{"formula": "AgGe2SbTe4", "sg": "Fmm2", "xc": "ML-r2SCAN+rVV10", "estimated band gap [eV]": 0.00}
{"formula": "rhombohedral CrCl3 (chromic chloride)", "sg": "R-3", "xc": "ML-r2SCAN+rVV10", "remark": "without LO-TO splitting", "highest zone-center phonon [cm⁻¹]": 370}
{"formula": "Ni3In/SiO2 stack", "xc": "ML-r2SCAN", "remark": "a learned potential made the glass; this method failed a lab check", "effective work function [eV]": 4.18}
{"formula": "CdInPS", "sg": "I212121", "xc": "ML-r2SCAN+rVV10, without spin-orbit coupling, over all directions", "electron effective mass [electron masses]": 0.117}
{"formula": "Y9InGa2O18", "sg": "Cmc21", "xc": "ML-r2SCAN", "electron effective mass [electron masses]": 0.56}
{"formula": "triclinic Li8Al2S7", "sg": "P-1", "case": "at T = 300 K", "xc": "ML-r2SCAN", "isotopically pure lattice thermal conductivity [W/(m K)]": 1.84}
{"formula": "double perovskite Ca2GaNbO6", "xc": "ML-DD-r2SCANH with spin-orbit coupling", "estimated band gap [eV]": 6.13}
{"formula": "tetragonal CdMnGa4S8", "sg": "P-4", "xc": "ML-r2SCAN", "mean lattice thermal conductivity with one isotope of each element at 300 K by the Boltzmann equation in r2SCAN [W/(m K)]": 7.5}
{"formula": "rhombohedral Ra4ThMo2O12", "sg": "R-3m", "case": "radium vacancy (V(Ra)), growth conditions most conducive to defect formation", "xc": "ML-r2SCAN with HSE06 band edges", "remark": "further charges may be stable", "formation energy with Fermi level in mid gap [eV]": 1.96}
{"formula": "monoclinic KRb2Ta2SbO9", "sg": "P2/m", "xc": "ML-PBE0", "estimated band gap [eV]": 4.68}
{"formula": "ZnxCd1−xSe (x = 0.3125)/GaP1−xSbx (x = 0.5) heterojunction on a (110) Si0.75Ge0.25 substrate", "xc": "ML-HSE06 + spin-orbit coupling", "remark": "this method failed a lab check", "hole barrier from the first layer into the second [eV]": -1.05}
{"formula": "cubic Ga7AlP8", "sg": "F-43m", "xc": "ML-r2SCAN+rVV10", "mean lattice thermal conductivity with one isotope of each element at 300 K by the Boltzmann equation in r2SCAN [W/(m K)]": 67}